Machine-learning estimates, not calculations

{"compound": "rutile SnO2", "system": "nearest-neighbor pair of interstitial nitrogen and nitrogen replacing an oxygen atom", "method": "surrogate HSE06", "remark": "shallow levels aren't counted", "+2/+1 charge-state transition energy above the VBM [eV]": 1.84}
{"compound": "HfZrO4", "space_group": "Pc", "system": "Li_Hf-F_i pair, an ordered alloy", "method": "ML-predicted HSE06", "remark": "shallow levels aren't counted", "ε(-1/-2) − E_V [eV]": 1.45}
{"compound": "rutile TiO2", "system": "Li_Ti-Ni_i complex", "method": "ML-predicted HSE06", "remark": "shallow levels aren't counted", "transition level above valence band (-2/-3) [eV]": 2.97}
{"compound": "α-quartz SiO2", "space_group": "P3221", "system": "lithium atom at an interstitial site beside zinc on the silicon site", "method": "estimated HSE06", "remark": "shallow levels aren't counted", "ε(0/-1) above the valence band maximum [eV]": 1.64}
{"compound": "B4 ZnO", "system": "Be replacing a Zn atom next to an extra, interstitial Mn atom", "method": "ML-HSE06", "remark": "shallow levels aren't counted", "ε(+4/+3) − E_V [eV]": 0.06}
{"compound": "silicon", "system": "Zn occupying one Si site paired with the Al-on-Si substitution at nearest-neighbour distance", "method": "surrogate HSE06", "remark": "shallow levels aren't counted", "0/-1 level relative to the VBM [eV]": 0.28}
{"compound": "bulk 2H-WS2", "system": "Sc_W-Sc_W pair", "method": "ML-estimated HSE06", "remark": "shallow levels aren't counted", "location of ε(-3/-4) above the valence band edge [eV]": 1.48}
{"compound": "SiGe, ordered as zinc blende (the real alloy is random)", "system": "In_Si-V_Ge pair", "method": "surrogate HSE06", "remark": "shallow levels aren't counted", "-2/-3 level, VBM-referenced [eV]": 1.1}
{"compound": "β-Ga2O3", "space_group": "C2/m", "system": "Mo_Ga-F_i pair", "method": "ML-HSE06", "remark": "shallow levels aren't counted", "ε(+1/0) above the valence band maximum [eV]": 2.43}
{"compound": "bixbyite In2O3", "space_group": "Ia-3", "system": "first-neighbour pair formed by an extra Cr atom between lattice sites and substitutional Si on the In site", "method": "ML-predicted HSE06", "remark": "shallow levels aren't counted", "transition level above valence band (+3/+2) [eV]": 1.88}
{"compound": "cubic Y2O3", "space_group": "Ia-3", "system": "Fe_Y-C_i complex", "method": "surrogate HSE06", "remark": "shallow levels aren't counted", "-1/-2 ionization level above the VBM [eV]": 4.23}
{"compound": "wurtzite AlN", "system": "nearest-neighbour pair of Si at a site normally held by N and an extra N atom between lattice sites", "method": "ML-predicted HSE06", "remark": "shallow levels aren't counted", "thermodynamic charge transition level (+4/+3) from the valence band [eV]": 1.03}
{"compound": "monoclinic ZrO2", "space_group": "P21/c", "system": "nearest-neighbor pair of phosphorus substituting for zirconium and manganese substituting for zirconium", "method": "surrogate HSE06", "remark": "shallow levels aren't counted", "+4/+3 thermodynamic level (from VBM) [eV]": 0.08}
{"compound": "α-GaN", "system": "Ga-site Sn paired with vanadium in an interstitial position", "method": "surrogate HSE06 hybrid DFT", "remark": "shallow levels aren't counted", "(+2/+1) CTL above the VBM [eV]": 2.37}
{"compound": "theta-Al2O3", "space_group": "C2/m", "system": "Mo_Al-F_i pair", "method": "ML-HSE06", "remark": "shallow levels aren't counted", "E(0/-1) − E_VBM [eV]": 4.44}
{"compound": "cubic Sc2O3", "space_group": "Ia-3", "system": "Hf substituting for Sc as a nearest neighbour of one Mn atom in an interstitial position", "method": "estimated HSE06", "remark": "shallow levels aren't counted", "+1/0 level relative to the VBM [eV]": 4.6}